Output of a DFT surrogate for materials that may not exist (not calculations):

ML-r2SCAN+rVV10 shifted to the HSE06 gap predicts that the rubidium strontium vanadium sulfide RbSrVS4 in P2_1/m has a birefringence at long wavelengths of 0.086.
ML-DFT (r2SCAN) predicts that H3FeIn2Al3 in P-62m has an elastic constant (C44) of 36.9 GPa.